formula  space group  system  theory  remark  formation energy with Fermi level in mid gap [eV]
TiSn3O8  No. 71  In_Sn, optimal growth conditions for forming the defect  ML-r2SCAN with HSE06 band edges  further charges may be stable  0.6
calcium indium sulfide (CaIn2S4)  No. 66  Fe_i, optimal growth conditions for forming the defect  ML-r2SCAN with HSE06 band edges  further charges may be stable  1.1